# Surrogate-model predictions for possibly hypothetical materials

When the (101) surface of Zn2SiGeP4 (space group I-4) (from the bulk band edges) is calculated with ML-HSE, the conduction band minimum below the vacuum level is 3.63 eV.